# Learned estimates of DFT results (not simulated directly)

1. PtIrMo2 (Pmmm): ML-r2SCAN maximum ρλ over the transport axes 11.7 ×10⁻¹⁶ Ω m²
2. GaAuTeS (Cc): ML-r²SCAN+rVV10 tensile modulus 41.3 GPa
3. Al5Sr (P6/mmm): ML-r2SCAN density of states at the Fermi level 0.397 per eV per atom
4. AgSeO5 (P-1): ML-r²SCAN + spin-orbit coupling SOC-induced conduction-band spin splitting 0.0 meV
5. La2YBaTe4 (P2/m): ML-r²SCAN+rVV10 unscreened plasma energy (minimum over polarisation directions) 3.73 eV
6. CuBaH3 (Cmc2_1): ML-r2SCAN c-axis hole effective mass 0.86 m_e
7. Y2Ge5O13 (P-1): ML-r²SCAN+rVV10 heat capacity per unit mass at constant volume and 298 K 0.475 J/g·K
8. ULi2Na3Cl9 (P-3m1): ML-r²SCAN+U shifted to the HSE06 gap threshold energy for direct absorption of 10 per micrometer 5.46 eV
9. NaBi (P21/c): ML-r²SCAN+rVV10 shifted to the HSE06 gap threshold energy for direct absorption of 1 per micrometer 0.83 eV
10. amorphous Zn38W29Si21Sn12 oxide: ML-r²SCAN with HSE06's shift (remark: a learned potential made the glass; this method failed a lab check) refractive index at a wavelength of 633 nm 1.848
11. Mn4Sc7YSi32 (P31m): ML-r2SCAN maximum sphere-projected spin moment 1.17 Bohr magnetons
12. ordered Ti4Zn0.75Hg0.25N2 (R-3m): ML-r2SCAN density 6.02 g/cc
13. WCs3F7 (P4/mbm): ML-r²SCAN+U electron effective mass mn* (density of states) 7.9 m_e
14. ordered CdSn0.5Si0.5P2 (I-4): ML-r2SCAN stiffness matrix element C13 60 GPa
15. NASICON-type NaZr2P3O12: ML-r²SCAN + spin-orbit coupling valence-band spin splitting Δv 0.00 meV
16. GaNb3P6O24 (R3): ML-r²SCAN shifted to the HSE06 gap νd 27.0